Properties predicted by machine learning for materials that may not exist

ML-r2SCAN+rVV10 run on Cu (111)/Ta₂Si (112) interface (remark: this method failed a lab check) finished: ideal work of separation = 3.60 J/m2
ML-r2SCAN meta-GGA run on Ta₆Cu₅ (P6₃/mmc), (10-12) facet finished: surface formation energy = 2.52 J/m2
ML-HSE06+D3 run on HgAl₂Si₂As₂ (R-3m) finished: ΔHf = -0.20 eV atom⁻¹
ML-r2SCAN+rVV10 run on ScInSb2 (Pnma) finished: estimated band gap = 0.00 eV